Surrogate-model predictions

film of cubic ZnS(100) on BaCO3(101)
functional: estimated r2SCAN+rVV10
work of separation: 0.8 J/m²

film of Pd5B2(100) on Ru(10-10)
functional: estimated r2SCAN+rVV10
work of separation: 4.2 J/m²

P4/mmm NbIr(110) on Amm2 BaTiO3(100)
functional: estimated r2SCAN+rVV10
remark: this method failed a lab check: work of separation
work of separation: 3.3 J/m²

film of V3Sn(100) on Ni2B(101)
functional: estimated r2SCAN+rVV10
work of separation: 4.3 J/m²

Sr(001) on WSi2(101)
functional: estimated r2SCAN+rVV10
remark: this method has passed no lab check, and failed one on pairs that react
work of separation: 2.2 J/m²

film of TiAlN2(001) [rock salt (100)] on HoRh(110)
functional: estimated r2SCAN+rVV10
work of separation: 2.5 J/m²

film of MgCu2(110) on Ru(0001)
functional: estimated r2SCAN+rVV10
work of separation: 3.7 J/m²

film of ZrMo2(111) on Si(110)
functional: estimated r2SCAN+rVV10
remark: this method failed a lab check: work of separation
work of separation: 4.3 J/m²

film of ThTe(111) on Ir2P(110)
functional: estimated r2SCAN+rVV10
work of separation: 3.5 J/m²

Pm-3m LaCd(111) on I4/mmm Gd2BiO2(001)
functional: estimated r2SCAN+rVV10
work of separation: 2.4 J/m²

Re(0001) on PtSi(011) (MnP structure)
functional: estimated r2SCAN+rVV10
remark: this method has passed no lab check, and failed one on pairs that react
work of separation: 3.4 J/m²

film of VIr3(110) on La2Si2O7(011)
functional: estimated r2SCAN+rVV10
remark: this method failed a lab check: work of separation
work of separation: 1.6 J/m²

film of KErS2(0001) on hexagonal Si3N4(0001)
functional: estimated r2SCAN+rVV10
work of separation: 0.9 J/m²

P42/mnm RuO2(101) on F-43m BP(110)
functional: estimated r2SCAN+rVV10
remark: this method failed a lab check: work of separation
work of separation: 3.2 J/m²

film of Ti3AlC2(0001) on Pt(110)
functional: estimated r2SCAN+rVV10
work of separation: 5.8 J/m²

Zn(0001) on LiF(001) (rock salt structure)
functional: estimated r2SCAN+rVV10
remark: this method failed a lab check: a work of adhesion's change between two substrates
work of separation: 0.2 J/m²

film of PtAl(111) on YB4(100)
functional: estimated r2SCAN+rVV10
work of separation: 3.3 J/m²

film of PtAs2(110) on tetragonal GeO2(110)
functional: estimated r2SCAN+rVV10
work of separation: 0.9 J/m²

Im-3m Mo(100) on Fm-3m Co2FeAl(110)
functional: estimated r2SCAN+rVV10
work of separation: 4.6 J/m²

film of MgB4(100) on cubic GeTe(111)
functional: estimated r2SCAN+rVV10
work of separation: 1 J/m²

film of ZnAl2S4(111) on cubic ZrO2(111)
functional: estimated r2SCAN+rVV10
work of separation: 1.4 J/m²

Fm-3m LiH(100) on I-42d AgGaTe2(103)
functional: estimated r2SCAN+rVV10
work of separation: 0.4 J/m²

film of Mo(100) on HgIn(10-14)
functional: estimated r2SCAN+rVV10
work of separation: 3 J/m²

Cu3Au(111) on NbC(001)
functional: estimated r2SCAN+rVV10
remark: this method has passed no lab check, and failed one on pairs that react
work of separation: 2.1 J/m²